README: all listed values are machine-learned estimates of what the stated method would give and should not be cited as calculations or measurements. Some random noise has been added.

Note that the estimated HSE06 pair binding strength (energy by which the neutral pair lies below its separate neutral constituents) for the first-neighbour pair formed by a single Bi atom replacing C and an extra Cu atom between lattice sites in SiC (P63mc) is -0.2 eV.
For a system consisting of a pair of adjacent defects in monolayer WSe2 comprising one Co atom in place of a host W atom and the Se monovacancy, the estimated HSE06 defect-pair binding energy (all species neutral, positive for attraction) is 1.64 eV.
Question: For a single Sb atom replacing O with Si on the O sublattice as its nearest neighbour in rutile GeO2, what is the pair dissociation energy (energy needed to split the neutral pair into isolated neutral defects) in estimated HSE06? Answer: -1.20 eV.
With exchange and correlation described by estimated HSE06, the binding energy (separated minus paired, all defects neutral) for a pair of adjacent defects in InGaZnO4 (P2/m) comprising Te at a site normally held by O and the Zn monovacancy is 3.9 eV.
The estimated HSE06 defect-defect binding energy for a single B atom replacing Ga adjacent to an extra Zn atom between lattice sites in crystalline InGaZnO4, with Ga and Zn ordered in rows (remark: all defects neutral) is about 1.6 eV.
Q: What is the estimated HSE06 binding energy (cost of moving the two defects far apart, all species neutral) for the 1NN complex of Bi occupying one Ti site with a single vanadium interstitial in anatase TiO2? A: 1.5 eV.
According to estimated HSE06, the binding energy (neutral pair relative to its separate neutral parts, positive if bound) for a defect pair in monolayer MoTe2 with one Hf atom in place of a host Te atom next to one Ti atom adsorbed on the sheet equals 1.33 eV.
System: the first-neighbour pair formed by Te occupying one O site and the Pd_i defect in GeO2 (P3121); functional: estimated HSE06; binding energy (neutral pair relative to its separate neutral parts, positive if bound): 0.7 eV.
